{"compound": "(10-1)-oriented monoclinic Hf8MnGa12Ni3 surface", "space_group": "Cm, monoclinic", "method": "an ML model of the study of adsorption in HSE06+D4 (starting from r²SCAN's structures)", "adsorption energy of O by HSE06+D4 [eV]": -2.30}
{"compound": "Ca8Te", "space_group": "R-3m", "method": "ML-r2SCAN", "bulk modulus [GPa]": 19.5}
{"compound": "monoclinic Sr2Li2CaAlTcN6", "space_group": "P2_1/c, monoclinic", "method": "ML-HSE06", "predicted band gap [eV]": 2.63}
{"compound": "film of Ba2Bi2O5(100) (P2_1/c) on SrMg2Bi2(10-11) (P-3m1)", "method": "ML-r²SCAN+rVV10 with HSE06 band edges", "valence offset (film less substrate) [eV]": -2.67}
{"compound": "tetragonal RbLa2O2", "space_group": "I4/mmm, tetragonal", "system": "Vac_La× center, La-rich chemical potentials", "method": "ML-r2SCAN", "formation energy [eV]": 2.51}
{"compound": "tetragonal Hf7TiO16", "space_group": "I-4m2, tetragonal", "system": "oxygen vacancy diffusion, ion charge: -2, path: the easiest", "method": "ML-r²SCAN on a learned potential's paths", "migration barrier [eV]": 0.41}
{"compound": "Y6Al3Si14Au6", "space_group": "P4/mmm", "method": "ML-r2SCAN", "shear modulus [GPa]": 47.1}
{"compound": "glassy Al2O3–ZrO2–HfO2 (34.2 mol% Al2O3, 41.6 mol% ZrO2, 24.2 mol% HfO2)", "method": "ML-r²SCAN with HSE06's shift", "remark": "a learned potential made the glass; this method failed a lab check", "predicted Tauc gap [eV]": 5.46}
{"compound": "(210)-oriented cubic Ta4Ti12Mn5V4Mo15 surface", "space_group": "P-43m, cubic", "method": "ML-r2SCAN", "surface energy [J/m²]": 2.75}
{"compound": "tetragonal Ag2CdGeO4", "space_group": "I-4, tetragonal", "method": "ML-r2SCAN", "plasma frequency [eV]": 0.55}
{"compound": "Al5GeP4", "space_group": "R3m", "system": "(11-20) surface", "method": "ML-rev-vdW-DF2", "surface energy [J/m²]": 0.93}
{"compound": "P63/mmc WB2(10-12) on Pnma GdGaO3(001)", "method": "ML-r²SCAN+rVV10 with HSE06 band edges", "remark": "this method failed a lab check; 4f levels left out", "electron barrier [eV]": 2.22}
{"compound": "amorphous Si70Zn25O5 oxynitride with 50% N", "method": "ML-r²SCAN with HSE06's shift", "remark": "a learned potential made the glass; this method failed a lab check", "predicted Tauc gap [eV]": 4.22}
{"compound": "amorphous SiO2 with a MgNb overlayer", "method": "ML-r2SCAN", "remark": "a learned potential made the glass; this method failed a lab check", "effective work function [eV]": 3.38}
{"compound": "amorphous Si0.9Sr0.1O1.9 on 4H-SiC", "method": "ML-r²SCAN with hybrid band edges", "remark": "a learned potential made the glass; this method failed a lab check", "electron barrier [eV]": 2.74}
{"compound": "(201)-oriented monoclinic Zr4C2H surface", "space_group": "C2/m, monoclinic", "method": "ML-r2SCAN", "surface energy [J/m²]": 1.82}
{"compound": "Mo(110) (Im-3m)/Mo2N(100) (I4_1/amd) junction", "method": "ML-r²SCAN+rVV10", "remark": "this method failed a lab check", "work of separation [J/m²]": 4.63}
{"compound": "(01-15)-oriented rhombohedral YHg2Te4 surface", "space_group": "R-3m, rhombohedral", "method": "ML-r²SCAN+rVV10", "surface energy [J/m²]": 0.28}
{"compound": "(110)-oriented tetragonal ScB4 surface", "space_group": "P4/mbm, tetragonal", "method": "ML-r2SCAN", "work function [eV]": 3.71}
{"compound": "amorphous Zn58Fe42 oxide", "method": "ML-r²SCAN with HSE06's shift", "remark": "a learned potential made the glass; this method failed a lab check", "predicted Tauc gap [eV]": 3.13}
{"compound": "amorphous Hf54Y36Ta10 oxide", "method": "ML-r²SCAN with HSE06's shift", "remark": "a learned potential made the glass; this method failed a lab check", "predicted Tauc gap [eV]": 5.20}
{"compound": "tetragonal HfTi3NbPdC18", "space_group": "I-4m2, tetragonal", "method": "ML-r2SCAN", "formation energy [eV per atom]": -0.02}
{"compound": "tetragonal PrPt3B", "space_group": "P4mm, tetragonal", "method": "ML-r2SCAN", "resistivity at 300 K [μΩ cm]": 7.7}
{"compound": "YbInO3", "space_group": "P63cm", "method": "an ML model of an optimally tuned hybrid with spin-orbit coupling", "predicted band gap [eV]": 4.38}